Surrogate-model predictions

At the ML-HSE06 level, F<sub>O</sub>-N<sub>i</sub> in o-HfO<sub>2</sub> (Pca2<sub>1</sub>, No. 29) shows an E<sub>bind</sub> (isolated defects minus complex) for (F<sub>O</sub>-N<sub>i</sub>)<sup>0</sup> formed from F<sub>O</sub><sup>+1</sup> + N<sub>i</sub><sup>-1</sup> of 0.52 eV.